compound	symmetry	system	method	result
VN<sub>2</sub>O<sub>2</sub>	P2<sub>1</sub>/m, monoclinic	-	ML-r2SCAN+rVV10	E 46.8 GPa
full-Heusler Co<sub>2</sub>TiSi	-	-	ML-DFT-r2SCAN	unscreened Drude ħω_p 3.03 eV
MgMnAlPd<sub>15</sub>	P2/m, monoclinic	-	ML-DFT-r2SCAN	mean acoustic wave velocity 2.53 km s⁻¹
Ba<sub>3</sub>YSb<sub>2</sub>O<sub>9</sub>	P3m1, trigonal	-	ML-r2SCAN+U and HSE06	double refraction 0.060
CsLi2As	I41/amd	-	ML-r2SCAN+rVV10	maximum phonon frequency 448 cm⁻¹
Cd<sub>3</sub>Zn<sub>2</sub>TeSe<sub>4</sub>	Imm2, orthorhombic	(110) slab, from the bulk band edges	ML-DFT-r2SCAN	CBM depth below vacuum 4.57 eV
colquiriite-type LiCaCrF<sub>6</sub>	-	-	ML-r2SCAN+U	d ln μ/d ln V of the magnetic moment μ 0.03
YZnCuIn	F-43m, cubic	-	ML-DFT-r2SCAN	volume-normalised absorption cross-section of a small spherical particle in water over 700–1350 nm 5.12 μm²/μm³
Cu16ZnGa6CeB8S32	P-4	-	ML-r2SCANh	volume 16.5 Å^3/atom
Rb<sub>10</sub>UAlIn<sub>3</sub>S<sub>14</sub>	Cmcm, orthorhombic	-	ML-r2SCAN+rVV10	E 29.6 GPa
TiNi<sub>3</sub>Al<sub>2</sub>	P-3m1, trigonal	-	ML-DFT-r2SCAN	transverse sound velocity 3.46 km s⁻¹
Li2Pt2In3Ga	Cm	-	ML-DFT-r2SCAN	imaginary part of the interband dielectric function at 1.5 eV 16.3